Estimated by a model fitted to DFT

According to ML-HSE06, the Cu_i-Li_i pair in monoclinic HfO2 (P21/c) has a neutral-state association energy of 1.39 eV.